CaV2O2Cl8 [C2/m] by ML-hybrid DFT (HSE06) → estimated E_gap 2.97 eV
BeTi2CN2 [Cmc2_1] by ML-GW (G0W0 from r2SCAN) → estimated E_gap 1.35 eV
NiIn2GeO6 [P-3c1] by ML-hybrid DFT (HSE06) → estimated E_gap 3.00 eV
NbTl7SeI8Br2 [Cmmm] by ML-hybrid DFT (HSE06) → estimated E_gap 1.28 eV
Ba2FeTi3(AsO4)6 [R3] by ML-hybrid DFT (HSE06) → estimated E_gap 1.84 eV
Ba2InSbO6 [Fm-3m] by ML-hybrid DFT (HSE06) → estimated E_gap 2.45 eV
KHf2Sb3O12 [R-3c] by ML-DD-RSH-CAM with spin-orbit coupling → estimated E_gap 7.10 eV
Rb3TaH8 [C2/c] by ML-hybrid DFT (HSE06) → estimated E_gap 3.77 eV
K2LiAgTeS [P2/m] by ML-HSE06+D3 → estimated E_gap 2.21 eV
C6H5K2LiO7 [P-1] by ML-hybrid DFT (HSE06) → estimated E_gap 6.37 eV
C12H12N4NiO4 [Fddd] by ML-DD-r2SCANH with spin-orbit coupling → estimated E_gap 5.08 eV
SrPr2ZnS5 [P21/c] by ML-hybrid DFT (HSE06) (remark: 4f levels left out) → estimated E_gap 2.37 eV
Cs2PtSn3 [P-62m] by ML-hybrid DFT (HSE06) → estimated E_gap 0.09 eV
Ba3Cu2Zn2P4 [P-3m1] by ML-hybrid DFT (HSE06) → estimated E_gap 0.11 eV
Rb2SiBr6 [Fddd] by ML-hybrid DFT (HSE06) → estimated E_gap 3.39 eV
Sr2ZnCoO4 [P2_1/m] by ML-hybrid DFT (HSE06) → estimated E_gap 3.18 eV